According to ML-r2SCAN and r2SCAN+rVV10, ordered Zn$_{0.2}$Cd$_{0.8}$Se (space group R3m) has an optical dielectric constant of 6.53. According to ML-r2SCANh, ZnZrMoO$_{6}$ (space group Pbcn) has an optical dielectric constant of 4.95. According to ML-r2SCAN and r2SCAN+rVV10, CaTbAgS$_{3}$ (space group C2/m) has an optical dielectric constant of 6.36. At the ML-r2SCAN level, Mn(SCN)$_{2}$·4H$_{2}$O (space group P2$_{1}$/c) shows an optical dielectric constant of 2.84. At the ML-HSE06 level, ordered LiTe$_{0.5}$S$_{1.5}$ (space group Cc) shows an optical dielectric constant of 5.55. At the ML-r2SCAN level, Ag$_{3}$BiP$_{2}$PtS$_{9}$ (space group P1) shows an optical dielectric constant calculated with r2SCAN of 8.1. According to ML-HSE06, MoSeO (space group R3m) has an optical dielectric constant of 10.7. According to ML-HSE06, PrYO$_{3}$ (space group Pnma) has an optical dielectric constant of 3.97. At the ML-HSE06 level, SrPr$_{2}$Fe$_{2}$O$_{7}$ (space group I4mm) shows an optical dielectric constant of 4.81. At the ML-HSE06 level, Gd$_{2}$MgO$_{4}$ (space group Cmce) shows an optical dielectric constant of 3.96. According to ML-HSE06, RbAuTe (space group Pmma) has an optical dielectric constant of 5.63. According to ML-r2SCAN+U+rVV10 and HSE06, HgF$_{3}$·2H$_{2}$O (space group P2$_{1}$/c) has an optical dielectric constant of 2.49. According to ML-HSE06, SrMg$_{2}$AlN$_{3}$ (space group C2) has an optical dielectric constant of 4.87. At the ML-r2SCAN and HSE06 level, Sr$_{3}$LaH$_{9}$ (space group Pm-3m) shows an optical dielectric constant of 4.38. At the ML-r2SCAN and r2SCAN+rVV10 level, rubidium tetrachloroaurate (RbAuCl$_{4}$) (space group C2/c) shows an optical dielectric constant of 3.22. At the ML-r2SCAN and r2SCAN+rVV10 level, MgCr2Se4 (space group C2/m) shows an optical dielectric constant of 9.8.